Estimated by a model fitted to DFT

Task: estimate the estimated DFT-HSE06 result for the complex formed by a carbon substitutional on aluminum and an iodine substitutional on oxygen (C_{Al}–I_{O}) in α-Al2O3 (R-3c) (remark: shallow levels aren't counted).
Answer: charge-state transition level (+1/+2) under the CBM 3.93 eV